# A fitted model's guesses for real and hypothetical materials

ML α-In2Se3 (tetrahedral In down) supported on NiSi2 (110) was studied in ML-r2SCAN+rVV10 with HSE06 band edges (remark: this method failed a lab check), where its Schottky barrier Φn equals 0.57 eV.
Within ML-r2SCAN+rVV10, tristrontium diphosphide (Sr3P2) [C2/m, no. 12] is found to have a shear modulus of 18.2 GPa.
Within an ML model of a dielectric-dependent hybrid+SOC, the β-Ga1.5In0.5O3–β-Al1.25In0.25Ga0.5O3 heterointerface on a (001) β-Ga2O3 substrate (remark: this method failed a lab check) is found to have a valence-band offset (first layer minus the second layer) of 0.36 eV.
Within ML-DFT (r2SCAN), O11SrTi5 [P21/c, no. 14] is found to have a formation enthalpy of -3.37 eV/atom.
Within ML-r2SCAN+rVV10, glassy In33Ag6Ge20S41 (remark: a learned potential made the glass) is found to have a per-atom formation energy of -0.34 eV/atom.
amorphous Se27Ge15As14Te44 was studied in an ML model of a learned potential, where its density equals 4.88 g cm⁻³.
Im-3m Nb(110) on I4/mmm Ba4Sb2O(001) was studied in ML-r2SCAN+rVV10 with HSE06 band edges (remark: this method failed a lab check), where its Schottky barrier Φn equals -0.12 eV.
Ba3H2Sn [Cmcm, no. 63] was studied in ML-DFT (r2SCAN), where its total (electronic + ionic) dielectric constant equals 24.5.
Within ML-r2SCAN+rVV10 with HSE06 band edges, a NaBr (100) (Fm-3m)/GdTaO4 (001) (P2/c) junction (remark: 4f levels left out) is found to have a valence-band offset (film minus the substrate) of 0.92 eV.
Br5Ca4P [C2/m, no. 12] was studied in ML-r2SCAN+rVV10, where its formation enthalpy equals -2.13 eV/atom.
Within ML-r2SCAN+rVV10, H7I3N2O5 [Pnma, no. 62] is found to have a me* of 1.18 m0.
Within ML-DFT (r2SCAN), the (14-50) surface plane of Bi6O12W [R-3, no. 148] is found to have a surface formation energy of 0.32 J m⁻².
Within ML-r2SCAN+rVV10 with HSE06 band edges, R-3m Bi2Te2S(0001) on R-3 CaPdF6(01-12) is found to have a valence-band offset (film minus the substrate) of 3.74 eV.
Within ML-r2SCAN and r2SCAN+rVV10, LaH22C25SO8 [P-1, no. 2] is found to have a clamped-ion dielectric permittivity ε(∞) of 3.03.
Within ML-r2SCAN+rVV10, In3Sm3Te8Ti [R-3m, no. 166] is found to have a compression modulus of 31.9 GPa.
C10H14N2O4 [P-1, no. 2] was studied in ML-r2SCAN+rVV10, where its formation enthalpy equals -0.35 eV/atom.
Within ML-r2SCAN+rVV10, the (10-1) surface plane of AlCsCuTe3 [P21/m, no. 11] is found to have an IP of 3.80 eV.
Within ML-DFT (r2SCAN), Ag6NiF8 [R-3] is found to have a shear modulus of 13.8 GPa.
Ga2Ir3La6O18Sc [P-31m, no. 162] was studied in ML-hybrid DFT (HSE06), where its estimated band gap equals 3.32 eV.
The (10-10) surface plane of GaPt [P-62m, no. 189] was studied in ML-DFT (r2SCAN), where its work function φ equals 4.50 eV.
Within ML-r2SCAN+rVV10, CaAl2I8 [C2/m] is found to have a hole effective mass of 2.42 m0.
The (0001) surface plane of HgMnO3 [R-3, no. 148] (from the bulk band edges) was studied in ML-r2SCAN+U, where its IP equals 5.89 eV.
Within ML-DFT (r2SCAN), the (01-12) surface plane of CNSSc3 [P3m1, no. 156] is found to have a surface formation energy of 1.05 J m⁻².
Within ML-r2SCAN+rVV10, glassy In10Ge34Sb13S43 (remark: a learned potential made the glass) is found to have a per-atom formation energy of -0.19 eV/atom.
The (01-15) surface plane of nitrate of potash (KNO3) [R3m, no. 160] was studied in ML-DFT (r2SCAN), where its surface formation energy equals 0.17 J m⁻².
Within ML-r2SCAN and r2SCAN+rVV10, BaCuS2TeY [P2/m, no. 10] is found to have a total (electronic + ionic) dielectric constant of 13.8.
Within ML-DFT (r2SCAN), IrLa6Sn3 [P21/c, no. 14] is found to have an estimated band gap of 0.00 eV.
Within ML-r2SCAN+rVV10, amorphous Zn7S93 (remark: a learned potential made the glass) is found to have a per-atom formation energy of -0.02 eV/atom.
The (100) surface plane of H4LiMoNS4 [I-4, no. 82] (from the bulk band edges) was studied in ML-hybrid DFT (HSE06), where its IP equals 6.58 eV.
MoSi2 (101) (I4/mmm)/CdZnTe2 (100) (P-4m2) [zincblende (110)] was studied in ML-r2SCAN+rVV10 with HSE06 band edges (remark: this method failed a lab check), where its Schottky barrier Φn equals 0.40 eV.
Within ML-r2SCAN+rVV10, the (01-18) surface plane of Ba2Be3Cr2Cu11Te18 [R3m, no. 160] is found to have a work function φ of 4.89 eV.
CsIr2 [Fd-3m] was studied in ML-DFT (r2SCAN), where its compression modulus equals 103 GPa.